Estimates, from a fitted model

Columns: ML-estimated band gap E_g [eV]; ML-estimated thermal conductivity λ [W/m·K]; ML-estimated enthalpy of formation [eV/atom]; ML-estimated volume per atom [Å³ per atom]
SrCa6Se4S3: 3.80 4.66 -2.4 25.3
Ba3La6SnS6Te8: 1.63 0.72 -2.0 31.4
ZrSnTe4: 0.36 1.10 -0.65 31.0
CsScCd0.96Zn0.04S3: 2.75 1.04 -1.6 26.1
K2PdSe8: 1.50 0.94 -0.51 27.9
Ba2Pr0.02La0.98TaO6: 4.49 1.68 -3.4 16.07
PrTeF: 1.56 2.28 -2.9 22.8
W3P2O11 (space group P21/c, monoclinic): 1.53 8.8 -2.2 12.38
Sr0.7Mn0.3O2: 1.32 1.87 -2.2 13.30
CoCr2F8: 3.65 2.63 -2.8 12.16
Rb0.15Tl1.85TeS3: 1.68 0.51 -0.27 28.1
CsHgSeBr: 2.74 0.349 -1.0 36.4
CsPbI0.57Br2.43: 2.28 0.240 -1.4 40.1
Sm3Cu4N4: 1.40 3.76 -0.8 14.69
NaMg0.95O0.05Sb: 0.96 2.21 -0.62 27.1
BaSb4O7: 2.96 1.76 -1.8 18.32
K3P3H14C4O11: 6.83 1.12 -1.3 10.99
CdSnPN: 0.81 5.9 -0.04 19.68
EuHPtO3: 1.93 4.80 -1.9 11.70
CdAlAsSe: 2.06 5.1 -0.67 24.9
PbSe0.75S0.25: 0.25 1.44 -0.50 28.0
Ba1.94Ca0.06LaGaS5: 3.18 0.92 -2.1 26.2
Rb3BSb2: 1.69 1.06 -0.35 39.0
ZnNF: 4.17 2.76 -1.1 11.77